1. Zr2Ru(0001) surface (R-3m, rhombohedral): an ML model of the study of adsorption in HSE06 (starting from r²SCAN's structures) HSE06 adsorption energy of OH -2.3 eV
2. Fe3CaBaGe2(001) surface (Pmma, orthorhombic): ML-r2SCAN r2SCAN-calculated adsorption energy E_ads for NH3 -0.7 eV
3. Rh5Fe(131) surface (Cmmm, orthorhombic): an ML model of the study of adsorption in HSE06+D4 (starting from r²SCAN+rVV10's structures) adsorption energy of oxygen from HSE06 with the D4 dispersion correction 0.1 eV
4. Fe3Sb(111) surface (Pm-3m, cubic): ML-RPBE hydrogen adsorption energy calculated with the RPBE functional -0.6 eV
5. La5GeS4(121) surface (I4/m, tetragonal): ML-RPBE hydrogen adsorption energy calculated with the RPBE functional 0.1 eV
6. Pr6HoNi2B20Mo9(001) surface (P2/m, monoclinic): ML-BEEF-vdW, on RPBE's structures CH3 adsorption energy (BEEF-vdW) 0.1 eV
7. Zr2MgCu2 (P4/mbm), (201) surface: ML-r2SCAN r2SCAN-calculated adsorption energy E_ads for OH -2.4 eV
8. Ba4GeRh3(001) surface (Pmm2, orthorhombic): ML-RPBE oxygen adsorption energy calculated with the RPBE functional -0.9 eV
9. AlMgSr2(102) surface (P4/mmm, tetragonal): ML-BEEF-vdW, on RPBE's structures ΔE_ads of S* (DFT, BEEF-vdW) -2.8 eV
10. Zr8As5(114) surface (P-4m2, tetragonal): ML-r2SCAN hydrogen adsorption energy calculated with the r²SCAN functional -1.4 eV
11. PbPr2O4 (I-42d), (100) surface: ML-RPBE hydrogen adsorption energy calculated with the RPBE functional 0.4 eV
12. Ga9Zr2Y(203) surface (P4/mmm, tetragonal): ML-r2SCAN fluorine adsorption energy calculated with the r²SCAN functional -1.7 eV